Estimates for ideal, clean interfaces

body-centered cubic K (111) on top of orthorhombic NbB (111) by ML-r2SCAN+rVV10 → W_sep 1.05 J m⁻²
monoclinic TaON (100) on top of rhombohedral NdAlO3 (11-20) by ML-r2SCAN+rVV10 → W_sep 1.8 J m⁻²
CsCl-type YAg (110) on top of hexagonal NbB2 (11-20) by ML-r2SCAN+rVV10 → W_sep 3.14 J m⁻²
monoclinic TaSb2 (10-1) on top of C49 ZrSi2 (001) by ML-r2SCAN+rVV10 → W_sep 1.17 J m⁻²
rhombohedral NiS (11-20) on top of TiO2 (112) (I4_1/amd) by ML-r2SCAN+rVV10 (remark: this method failed a lab check: work of separation) → W_sep 0.33 J m⁻²
Ta-ended TaN (0001) (tungsten carbide type)–Tl (0001) interface by ML-r2SCAN+rVV10 (remark: this method has passed no lab check, and failed one on pairs that react) → W_sep 2.47 J m⁻²
rhombohedral KLaO2 (10-14) on top of rhombohedral NaRhO2 (0001) by ML-r2SCAN+rVV10 → W_sep 0.65 J m⁻²
tetragonal Sn (110) on top of hexagonal TaB2 (10-12) by ML-r2SCAN+rVV10 → W_sep 2.47 J m⁻²
P63/mmc PtSb(10-11) on Im-3m Mo(100) by ML-r2SCAN+rVV10 → W_sep 3.94 J m⁻²
Fm-3m ThGe(100) on P-3m1 CaMg2N2(0001) by ML-r2SCAN+rVV10 (remark: this method failed a lab check: work of separation) → W_sep 1.29 J m⁻²
cubic LaH2 (111) on top of cubic V3Ge (100) by ML-r2SCAN+rVV10 → W_sep 2.22 J m⁻²
cubic SrTiO3 (100) on top of cubic ZnSe (110) by ML-r2SCAN+rVV10 → W_sep 0.58 J m⁻²
orthorhombic NbB (111) on top of tetragonal Sn (101) by ML-r2SCAN+rVV10 → W_sep 2.38 J m⁻²
Pnma SrV2O6(100) on P21/c NdCuS2(001) by ML-r2SCAN+rVV10 → W_sep 0.73 J m⁻²
hexagonal BaAg5 (0001) on top of B2 LiTl (100) by ML-r2SCAN+rVV10 → W_sep 1.38 J m⁻²
Fm-3m Pt(110) on Fm-3m Li2S(111) by ML-r2SCAN+rVV10 (remark: this method failed a lab check: work of separation) → W_sep 1.48 J m⁻²
rock salt-structured SrO (110)–Al (001) interface by ML-r2SCAN+rVV10 (remark: this method failed a lab check: a work of adhesion's change between two substrates) → W_sep 1.6 J m⁻²
I4/m Ti4O5(001) on Fm-3m PbTe(100) by ML-r2SCAN+rVV10 (remark: this method failed a lab check: work of separation) → W_sep 0.83 J m⁻²
P43212 ZnP2(001) on F-43m AlAs(100) by ML-r2SCAN+rVV10 → W_sep 1.01 J m⁻²
Pbam Ru5Si3(010) on I-42d AgGaS2(110) by ML-r2SCAN+rVV10 (remark: this method failed a lab check: work of separation) → W_sep 2.07 J m⁻²
α-Ga (001) on top of rhombohedral NiS (11-20) by ML-r2SCAN+rVV10 → W_sep 1.28 J m⁻²
C2/c GdNbO4(110) on R-3m YOF(0001) by ML-r2SCAN+rVV10 → W_sep 0.78 J m⁻²
tetragonal FePt (001) on top of hexagonal SrAgP (10-10) by ML-r2SCAN+rVV10 (remark: this method failed a lab check: work of separation) → W_sep 2.3 J m⁻²
face-centered cubic Au (111) on top of 3C-Ag (100) by ML-r2SCAN+rVV10 → W_sep 2.27 J m⁻²
hexagonal close-packed Os (0001) on top of rhombohedral NaLuS2 (10-14) by ML-r2SCAN+rVV10 (remark: this method failed a lab check: work of separation) → W_sep 1.32 J m⁻²
cubic LaRh2 (111) on top of orthorhombic CsS (010) by ML-r2SCAN+rVV10 (remark: this method failed a lab check: work of separation) → W_sep 1.01 J m⁻²
hexagonal Hf5Ge3 (10-10) on top of body-centered cubic Ta (100) by ML-r2SCAN+rVV10 → W_sep 4.35 J m⁻²
P-3m1 Ta2C(0001) on Pnma Co2Si(001) by ML-r2SCAN+rVV10 → W_sep 4.95 J m⁻²
I-42m Cu2HgSiTe4(110) on Fddd Sc2Te3(001) by ML-r2SCAN+rVV10 → W_sep 0.66 J m⁻²
orthorhombic Ir3Si4 (100) on top of monoclinic MoO2 (100) by ML-r2SCAN+rVV10 → W_sep 2.13 J m⁻²
C2/m Ni3Sn4(001) on F-43m CuI(100) by ML-r2SCAN+rVV10 (remark: this method failed a lab check: work of separation) → W_sep 0.77 J m⁻²
R-3m Bi(01-12) on Im-3m W(100) by ML-r2SCAN+rVV10 → W_sep 2.85 J m⁻²